| crystal | space group | method | clamped-ion dielectric permittivity ε(∞) |
|---|---|---|---|
| Li3BiO4 | P1 | ML-HSE | 3.81 |